* Zr2N2S (P-3m1), (0001) surface: ML-r2SCAN+rVV10 valence band maximum below the vacuum level 6.67 eV
* O₂₈Pa₃Si₃ThV₅(01-1) (P1, No. 1), from the bulk band edges: ML-r2SCAN valence band maximum below the vacuum level 8.41 eV
* NiS₅TbTi (P-1, No. 2): ML-r2SCAN+rVV10 (remark: 4f levels left out) predicted Eg 0.03 eV
* AsBeO₄Rb (Pna2₁, No. 33): ML-r2SCAN εs 6.55
* a-Sb₂₆Te₇₄: ML-r2SCAN+D3 (remark: a learned potential made the glass) formation energy per atom (ΔEf) 0.03 eV per atom
* Sr5Ru5Cr (P-6m2), Ru and Cr on each other's sites, charge: 0: ML-r2SCAN ΔE for site exchange of a nearby atom pair 0.34 eV
* Y2CuAu (Amm2), (111) surface: ML-r2SCAN E_vac − EF 3.35 eV
* cadmium(0001)/single-layer bismuth telluride contact: ML-r2SCAN+rVV10 with HSE06 band edges (remark: this method failed a lab check) n-type SBH -0.80 eV
* Al₂C₃Ho₅ (R-3m, No. 166): ML-r2SCAN intraband plasma energy at the r2SCAN level 2.91 eV
* CuS₂Sc (P3m1, No. 156), Mg-on-Sc substitution: ML-r2SCAN with HSE06 band edges (remark: further charges may be stable) (0/-) thermodynamic transition level above the valence band edge 0.02 eV
* Ag₆NbS₈Ta (P-4m2, No. 115): ML-r2SCAN+rVV10 hole eff. mass 0.85 m_0
* Cl₆HfSr (P-31c, No. 163): ML-r2SCAN+U+rVV10 compression modulus 14.2 GPa
* IrSb on a-SiO₂: ML-r2SCAN (remark: a learned potential made the glass; this method failed a lab check) effective work function of the metal on the dielectric 4.46 eV
* MgNb₂Se₄ (C2/m, No. 12): ML-HSE06 predicted Eg 0.00 eV
* Cmcm NiB(111) on Immm Sr2PdO3(001): ML-r2SCAN+rVV10 with HSE06 band edges (remark: this method failed a lab check) n-type SBH 0.77 eV
* barium metasilicate (001)/YCuS₂(001) interface: ML-r2SCAN+rVV10 (remark: this method failed a lab check) work of interfacial separation 0.66 J/m²
* RhSc₂Sn (P2₁/m, No. 11): ML-r2SCAN compression modulus 94 GPa
* Eu2Mg7S2N2Cl14 (P-1): ML-r2SCAN hole eff. mass 38 m_0
* Cd₂Ga₁₈O₄₂Se₅ (R32, No. 155), O self-interstitial: ML-r2SCAN with HSE06 band edges (remark: further charges may be stable) (+/0) thermodynamic transition level above the valence band edge 1.23 eV
* lanthanum hexaboride/silicon(001) stack, with W segregated at the interface: ML-r2SCAN interfacial energy γ 1.55 J/m²
* CdF₄Sr (Cmc2₁, No. 36): ML-r2SCAN+rVV10, averaged at 300 K mean hole effective mass mh* 4.3 m_0
* Ca₂Pt₂Sr₃(11-1) (C2/c, No. 15): ML-r2SCAN E_vac − EF 2.58 eV
* RhSe₄V₂(20-1) (C2/m, No. 12): ML-r2SCAN E_vac − EF 4.99 eV
* amorphous As9Si4Te81S6: an ML model of a learned potential mass density 5.42 g/cc